Estimates for ideal, clean interfaces

ML-estimated r2SCAN+rVV10 gives a CdAs₂ (100)/cubic GaN (110) junction a work of separation (WoS) of 1.08 J m⁻². ML-estimated r2SCAN+rVV10 predicts that I4/mmm TaNi2(110) on F-43m GaSb(110) (remark: this method failed a lab check: work of separation) has a work of separation (WoS) of 2.22 J m⁻². ML-estimated r2SCAN+rVV10 gives a TaGe₂ (101̄1)/MgCN₂ (011̄2) junction (remark: this method failed a lab check: work of separation) a work of separation (WoS) of 0.6 J m⁻². ML-estimated r2SCAN+rVV10 predicts that a Pt₂Si₃ (101̄0)/KNbO₃ (100) junction (remark: this method failed a lab check: work of separation) has a work of separation (WoS) of 0.69 J m⁻².